Estimates, from a fitted model

For each compound: ML-estimated volume per atom [Å³]; ML-estimated temperature of fusion [K]; ML-estimated heat of formation [eV/atom]; ML-estimated bulk modulus [GPa]
CCl2Hg2S2 is 24.7, 480, -0.32, 15.8
CsFeSe2O8 is 16.30, 960, -1.23, 31.3
Ge8H5Mg6O24Rb9 is 15.39, 1200, -2.08, 49.0
BRbSe2 is 29.5, 740, -0.74, 13.9
F10H12O34Si10Sr13 is 12.32, 1400, -3.00, 71
Ag2CuO5Sr2Zn is 14.68, 1400, -1.62, 90
NaP3 is 23.3, 740, -0.25, 18.6
SrCd5S6 [C2/m] is 22.9, 1400, -1.02, 61